These calculated values have been blurred a little, so none is exact.

The approximate HSE functional places the complex binding energy (energy released on pairing) for N_Si′ + Ni_i^× → (N_Si–Ni_i)′ for N on Si's site next to interstitial Ni in diamond cubic Si (Fd-3m) (remark: the host may rearrange around N_Si–Ni_i(-1)) at about 0.72 eV.
Next is migration of the vanadium interstitial in rhombohedral LaAlO3 (+2 charge state, unpaired electrons: 3), where approximate HSE puts the migration energy along [1 2 -1] at about 1.0 eV.
As for Er3Si5 on GaN(0001) (remark: this method failed its lab check; 4f levels left out), the Schottky barrier to the valence band with approximate r2SCAN with HSE06 band edges comes out at 2.31 eV.
The E(-3/-1) - E_VBM for a pair made of a hydrogen interstitial defect and an oxygen-site vacancy in alpha-Al2O3, according to approximate r²SCAN, is about 7.10 eV.
With approximate HSE, the E_CBM - E(+1/+2) for a pair made of a tungsten-for-indium substitution and a fluorine-for-oxygen substitution in monoclinic indium gallium zinc oxide InGaZnO4 (No. 10, ordered mixed crystal) (remark: at or just beyond a band edge in HSE06) is -0.29 eV.
Applied to the Gd2BiO2(001)/Bi2SiO5(100) interface (remark: this method failed a lab check: work of separation), approximate r2SCAN+rVV10 gives the W_sep as 3.03 J/m2.
The approximate r2SCAN+rVV10 data give the W_sep for Pm-3m NiAl(110) on F-43m InSb(110) (remark: this method failed a lab check: work of separation) as 1.12 J/m2.
The segregation energy from bulk GaAs for Sb in place of As or P at the interface of In0.5Ga0.5P on GaAs(001) (0.78×10¹⁴ per cm²), according to approximate r²SCAN, is 0.00 eV.
Entry for a pair made of a silicon-for-aluminum substitution and a fluorine-for-oxygen substitution in rhombohedral LaAlO3 (No. 167): approximate r²SCAN lowest energy found at a separation of 4.34 Å relative to the nearest-neighbor pair (charge state +2) = -0.13 eV.
For a system consisting of the gallium–vacancy pair moving on the molybdenum sublattice in Mo, the approximate r²SCAN vacancy formation energy is 3.1 eV.
Within approximate r²SCAN, the vacancy formation energy for vanadium migration by the vacancy mechanism in Al (Fm-3m, fcc, on Al's site, paired with a vacancy of Al) comes to about 0.85 eV.
Property: band offset CBM(top layer) − CBM(bottom layer); system: a bilayer with MoTe2 on top of antimonene; approximate r2SCAN+rVV10 with HSE06 band edges value: about -0.16 eV.
For reference, the approximate r²SCAN impurity transfer energy from bulk GaN to bulk In0.25Ga0.75N for C substituting for N at the In0.25Ga0.75N/GaN(0001) heterointerface (2.85 × 10¹⁴ atoms per square centimeter) is about -0.1 eV.
The approximate HSE metastable E_CBM - E(-2/-1) for B on N's site next to Mg on B's site in h-BN (P63/mmc) is 0.1 eV.
According to approximate HSE06 with spin–orbit coupling, the bulk-to-site segregation energy for a-Ti0.50(Si,Ge)0.50/Si0.5Ge0.5 (contact sample 7, dopant: P on Ge, plane 1, site 2, NN: 2 Ge, 2 Si) equals about -0.71 eV.
The predicted W_sep for the InGaSb2(112) [zincblende (110)]/ZrSiO4(110) interface, using approximate r2SCAN+rVV10, is about 0.10 J/m2.
Modelling a Ba2ZnAs2(010)/SrZnO2(101) junction with approximate r2SCAN+rVV10 with HSE06 band edges, one finds that the band offset VBM(film) − VBM(substrate) is 2.94 eV.
